ML estimates for possibly hypothetical materials (not first-principles results).

ML-HSE06 gives Cs2Ti5O11 (cesium pentatitanate) in No. 2 an optical permittivity ε_opt of 3.87. ML-r2SCAN predicts that C30H18N6 in No. 2 has an optical permittivity ε_opt of 3.38. ML-HSE06 predicts that NiLuSb in No. 216 has an optical permittivity ε_opt of 15.6. ML-r2SCAN gives Sc2CaBaC2S3O15 in No. 146 an optical permittivity ε_opt of 2.86. ML-HSE06 gives AlS2VO6 in No. 146 an optical permittivity ε_opt of 3.33. ML-r2SCAN predicts that Ag4CdGe2S7 in Cc has an ion-clamped dielectric constant (r²SCAN) of 6.64. ML-r2SCAN and r2SCAN+rVV10 predicts that K3OCl in No. 62 has an optical permittivity ε_opt of 2.60. ML-HSE06 gives Rh2BaS4 in No. 87 an optical permittivity ε_opt of 9.3. ML-HSE06, on the structure from r2SCAN+rVV10 predicts that Al5P3Se3 in Cm has an ion-clamped dielectric constant from the HSE06 hybrid functional of 6.39. ML-r2SCAN gives Al2GaSr3Se6 in No. 5 an optical permittivity ε_opt of 5.82. ML-r2SCAN predicts that BiGaO3 in Pc has an ion-clamped dielectric constant (r²SCAN) of 5.17. ML-r2SCAN predicts that Tl2Sn3I8 in C2/m has an ion-clamped dielectric constant (r²SCAN) of 5.76. ML-r2SCAN and r2SCAN+rVV10 predicts that Li2Ba4Cd3P6 in Cmcm has an optical permittivity ε_opt of 9.2. ML-r2SCAN gives Li4K3B9O17 in No. 156 an optical permittivity ε_opt of 2.42. ML-r2SCAN gives C8H5Mn2NO8 in No. 2 an ion-clamped dielectric constant (r²SCAN) of 3.13. ML-r2SCAN gives Cs2Sb2ZnSe5 in No. 62 an ion-clamped dielectric constant (r²SCAN) of 6.55. ML-HSE06 gives Rb2ZrF6 (rubidium hexafluorozirconate) in No. 15 an optical permittivity ε_opt of 2.22. ML-r2SCAN predicts that ZrYLiON2 in No. 44 has an optical permittivity ε_opt of 6.36. ML-r2SCAN gives AlLa3SrNa6Po4O6 in No. 107 an optical permittivity ε_opt of 5.33. ML-r2SCAN gives Sr3ScPSe3 in No. 160 an ion-clamped dielectric constant (r²SCAN) of 5.72. ML-r2SCAN gives InCdPTe in No. 160 an ion-clamped dielectric constant (r²SCAN) of 9.6. ML-HSE06 predicts that Ni15Co10Na7O36 in No. 116 has an optical permittivity ε_opt of 5.33. ML-r2SCAN predicts that B6TeO11 in No. 8 has an ion-clamped dielectric constant (r²SCAN) of 2.94. ML-r2SCAN and r2SCAN+rVV10 predicts that Pb4SnF10 in No. 109 has an optical permittivity ε_opt of 3.30.